1. 1L MoSi2N4 supported on TiC(100): ML-r2SCAN+rVV10 unrelaxed work of adhesion 0.39 J/m2